Ta3TiFe5B15 (Ibca)
functional: ML-DFT (r2SCAN)
E(lowest non-FM order) − E(FM): -20 meV per magnetic atom